Formula  Space group  Method  Volume [Å³ per atom]
monoclinic F₅PbRb  Cm  ML-DFT (r2SCAN)  18.0
cubic BiLiRhSc  F4̄3m  ML-DFT (PBEsol)  17.1